Surrogate-model predictions

* hexagonal SrCuAs(10-10) deposited on tetragonal Pr2O2Te(103): ML-estimated r2SCAN+rVV10 work of separation 0.94 J/m2
* B2 ThTe(110) deposited on face-centered cubic Pd(111): ML-estimated r2SCAN+rVV10 work of separation 3.72 J/m2